Approximate values from a learned model for known or invented materials (not calculations).

We ran ML-DFT-HSE06 on orthorhombic F6 Mg1 Rb1 Sb1 (#74) and found that its estimated SOC-corrected band gap is 5.40 eV.